At the ML-r2SCAN+rVV10 with HSE06 band edges level, Fm-3m Au(111) on I4/mcm Ba3TiS5(001) (remark: this method failed a lab check) shows an n-SBH of 1.1 eV.
According to ML-r2SCAN+rVV10 with HSE06 band edges, R-3m PdCoO2(0001) on P-3m1 SnS2(0001) (remark: this method failed a lab check) has an n-SBH of 0.5 eV.
According to ML-r2SCAN+rVV10 with HSE06 band edges, P4/mmm NbRu(101) on Pm-3m CsBr(110) (remark: this method failed a lab check) has an n-SBH of 1.5 eV.
According to ML-r2SCAN+rVV10 with HSE06 band edges, Im-3m Ta(110) on Fm-3m MnS(100) (remark: this method failed a lab check) has an n-SBH of 0.9 eV.
According to ML-r2SCAN+rVV10 with HSE06 band edges, P6/mmm YSi2(11-20) on Fm-3m PbF2(111), fit 2 (remark: this method failed a lab check) has an n-SBH of 1.4 eV.
At the ML-r2SCAN+rVV10 with HSE06 band edges level, a film of SrHg(111) on GaPO$_4$(0001) (remark: this method failed a lab check) shows an n-SBH of 1.5 eV.
At the ML-r2SCAN+rVV10 with HSE06 band edges level, a film of NbP(001) on Bi$_2$O$_2$Se(103) (remark: this method failed a lab check) shows an n-SBH of -0.4 eV.
According to ML-r2SCAN+rVV10 with HSE06 band edges, a film of CoPt(001) on tetragonal PbTiO$_3$(100) (remark: this method failed a lab check) has an n-SBH of 0.5 eV.
At the ML-r2SCAN+rVV10 with HSE06 band edges level, a film of Ir$_3$Ge$_7$(100) on AgGaS$_2$(110), lattice match 4 (remark: this method failed a lab check) shows an n-SBH of 0.9 eV.
At the ML-r2SCAN+rVV10 with HSE06 band edges level, a film of Tc(0001) on InSb(110) (remark: this method failed a lab check) shows an n-SBH of -0.4 eV.
According to ML-r2SCAN+rVV10 with HSE06 band edges, a film of Ta$_2$C(0001) on rhombohedral GeTe(11$\bar{2}$0) (remark: this method failed a lab check) has an n-SBH of 0.4 eV.
According to ML-r2SCAN+rVV10 with HSE06 band edges, Im-3m Na(110) on P63/mmc K3P(10-10) (remark: this method failed a lab check) has an n-SBH of 0.0 eV.
According to ML-r2SCAN+rVV10 with HSE06 band edges, Pm-3m ScPt(111) on P-62m CaAgAs(10-10) (remark: this method failed a lab check) has an n-SBH of 0.1 eV.
At the ML-r2SCAN+rVV10 with HSE06 band edges level, a film of Ga(001) on SnO$_2$(100) (remark: this method failed a lab check) shows an n-SBH of -0.4 eV.
At the ML-r2SCAN+rVV10 with HSE06 band edges level, a film of Cu$_2$SnTe$_3$(121) on CoAsS(010) (remark: this method failed a lab check) shows an n-SBH of 0.8 eV.
At the ML-r2SCAN+rVV10 with HSE06 band edges level, a film of hexagonal C(0001) on rhombohedral GeTe(11$\bar{2}$0) (remark: this method failed a lab check) shows an n-SBH of 0.5 eV.